Calculated results with some random noise added

{"formula": "monoclinic HfO2", "sg": "P2_1/c, #14", "case": "(H_i–O_i) defect complex", "xc": "approximate HSE06 hybrid DFT", "transition level above valence band (+1/-1) [eV]": 1.63}
{"formula": "wurtzite AlN", "sg": "P6_3mc, #186", "case": "(Be_Al–Hf_Al) defect complex", "xc": "approximate HSE06 hybrid DFT", "binding energy (positive if they attract) (Be_Al(-1) + Hf_Al(+1) → Be_Al–Hf_Al(0)) [eV]": 0.87}
{"formula": "C", "sg": "Fd-3m", "case": "Mg on C's site", "xc": "approximate HSE06 hybrid DFT", "transition level above valence band (+1/0) [eV]": 1.51}
{"formula": "beta-Ga2O3", "sg": "C2/m, #12", "case": "(Ti_Ga–V_O) defect complex", "xc": "approximate HSE06 hybrid DFT", "binding energy (positive if they attract) (between neutral defects) [eV]": 0}
{"formula": "theta-Al2O3", "case": "(Si_Al–Si_Al) defect complex", "xc": "approximate HSE06 hybrid DFT", "binding energy (positive if they attract) (Si_Al(+1) + Si_Al(+1) → Si_Al–Si_Al(+2)) [eV]": 0.28}
{"formula": "4H-SiC", "case": "(N_C–P_C) defect complex", "xc": "approximate HSE06 hybrid DFT", "binding energy (positive if they attract) (N_C(+1) + P_C(+1) + 2 e⁻ → N_C–P_C(0)) [eV]": 0.5}
{"formula": "tetragonal SrTiO3", "case": "(Sc_Ti–V_O) defect complex", "xc": "approximate HSE06 hybrid DFT", "remark": "sensitive to the host's soft mode; the perfect host can distort, which the reference lacks", "binding energy (positive if they attract) (Sc_Ti(-1) + v_O(+2) → Sc_Ti–v_O(+1)) [eV]": 0.07}
{"formula": "zinc-blende GaP", "case": "diffusion of P-site N via P vacancies, +1 charge state", "xc": "approximate r2SCAN meta-GGA", "remark": "At the lowest form or the saddle a carrier is only weakly bound, and spreads over much of the supercell", "migration barrier (in all three dimensions) [eV]": 2.6}
{"formula": "beta-Si3N4", "sg": "P6_3/m, #176", "case": "(C_N–Si_N) defect complex", "xc": "approximate HSE06 hybrid DFT", "remark": "the host may rearrange around C_N–Si_N(+4); C_N–Si_N(+4) may not be converged; the host may rearrange around C_N–Si_N(+2)", "transition level above valence band (+4/+2) [eV]": -0.18}
{"formula": "InGaAs2", "sg": "P-4m2", "case": "Br migration by the interstitial mechanism, ordered zinc-blende, charge +1", "xc": "approximate HSE06 hybrid DFT", "migration barrier (within the (0 0 1) plane) [eV]": 1.36}
{"formula": "ordered Hf0.5Zr0.5O2", "sg": "Pc, #7", "case": "(Ga_Hf–N_O) defect complex, chemically ordered alloy", "xc": "approximate HSE06 hybrid DFT", "transition level above valence band (+3/+2) [eV]": 2.05}
{"formula": "monoclinic ZrO2", "sg": "P2_1/c, #14", "case": "(Al_Zr–Ge_Zr) defect complex", "xc": "approximate HSE06 hybrid DFT", "remark": "the host may rearrange around Al_Zr–Ge_Zr(+2); the host may rearrange around Al_Zr(+1)", "binding energy (positive if they attract) (Al_Zr(+1) + Ge_Zr(+1) → Al_Zr–Ge_Zr(+2)) [eV]": 0.41}
{"formula": "diamond cubic Si", "sg": "Fd-3m, #227", "case": "(Sn_Si–Si_i) defect complex", "xc": "approximate HSE06 hybrid DFT", "transition level above valence band (0/-1) [eV]": 1.16}
{"formula": "alpha-quartz SiO2", "sg": "P3221", "case": "C on Si's site next to a vacancy of O", "xc": "approximate HSE06 hybrid DFT", "remark": "C_Si–v_O(0) may not be converged; C_Si–v_O(0) has rearranged away from the named sites", "binding energy (positive if they attract) (C_Si(0) + v_O(0) → C_Si–v_O(0)) [eV]": 0.63}
{"formula": "wurtzite ZnO", "case": "Li interstitial migration, +1 charge state", "xc": "approximate r2SCAN meta-GGA", "migration barrier (along [0 0 1]) [eV]": 0.9}
{"formula": "InGaZnO4", "sg": "P2/m, #10", "case": "(Mg_Zn–O_i) defect complex, chemically ordered alloy", "xc": "approximate HSE06 hybrid DFT", "binding energy (positive if they attract) (between neutral defects) [eV]": -0.56}